Neural-network predictions for possibly hypothetical materials (not calculations).

ML-DFT-r2SCAN run on a-SiO2/a-HfO2 interface with V–Tb oxide interlayer (cation ratio 75:25) (remark: a learned potential made the glass; this method failed a lab check; the HfO2 is largely crystalline) finished: threshold shift = -0.222 V
ML-DFT-r2SCAN run on Ti5Al4Sb2Ir5 (I4/mmm) finished: energy of formation = -0.86 eV per atom
ML-DFT-r2SCAN run on orthorhombic Zn5Ga (No. 38) finished: predicted band gap = 0.00 eV
ML-DFT-r2SCAN run on tetragonal Cu2Ag3RuO5 (No. 139) finished: predicted band gap = 0.00 eV
ML-r²SCAN+U run on orthorhombic FePt3O6 (No. 65) finished: hole mass = 1.11 m_e
ML-r²SCAN+U and HSE06 run on Ba2FeTaO6 (Fm-3m) finished: electronic permittivity = 4.87
ML-DFT-HSE06 run on monoclinic LiBaB3S6 (No. 9) finished: predicted band gap = 3.80 eV
ML-r²SCAN+rVV10 run on R-3m Pt2Te3(0001) on P-3m1 Mg3Sb2(0001) (remark: this method failed a lab check) finished: work of separation = 0.56 J/m²
ML-r²SCAN+rVV10 with HSE06 band edges run on h-BN monolayer on a Pd(110) electrode (remark: this method failed a lab check) finished: electron barrier = 2.69 eV
ML-r²SCAN+rVV10 run on cubic KScSe2 (No. 225) finished: energy of formation = -1.84 eV per atom
ML-DFT-r2SCAN run on triclinic HfTa9O25 (No. 2), (10-1) surface plane finished: surface energy = 0.91 J/m²
ML-DFT-r2SCAN run on BaRaMg3H10 (P1) finished: electronic permittivity = 4.07
ML-HSE06+SOC run on GaSb0.5625As0.4375/MgSe0.5625S0.4375 interface, strained to InP (001) (remark: this method failed a lab check) finished: electron barrier from the first layer into the second = 0.51 eV
ML-DFT-r2SCAN run on orthorhombic Hf2MoC3 (No. 62) finished: shear modulus = 198 GPa
an ML model of the study of adsorption in HSE06+D4 (starting from r²SCAN's structures) run on monoclinic ordered RhIn0.8Al0.2 (No. 12), (010) surface plane finished: adsorption energy of CO by HSE06+D4 = -2.18 eV
ML-DFT-PBEsol run on orthorhombic Ca3C3Se (No. 65) finished: energy of formation = -0.67 eV per atom
ML-DFT-r2SCAN run on K2TeO3 (Pmmn), (132) surface finished: ionization potential = 4.87 eV
ML-r²SCAN+rVV10 run on cubic Rb2MgPuBr6 (No. 225) finished: hole mass = 7.1 m_e
ML-r²SCAN+rVV10 run on cubic BP(110) deposited on L12 CuAu3(110) (remark: this method failed a lab check) finished: work of separation = 2.16 J/m²
ML-DFT-HSE06 run on monoclinic Y2MgAl4TiO12 (No. 6) finished: predicted band gap = 4.85 eV
ML-DFT-HSE06 run on YPaN2Te (I4mm) finished: predicted band gap = 1.85 eV
ML-DFT-r2SCAN run on orthorhombic ScMn8NbFe3Ge (No. 71) finished: predicted band gap = 0.00 eV
ML-DFT-r2SCAN run on tetragonal Ti6Mn3GeSe9S6 (No. 119) finished: shear modulus = 29.2 GPa
ML-DFT-r2SCAN run on La5ZnSn3 (C2/c) finished: energy of formation = -0.76 eV per atom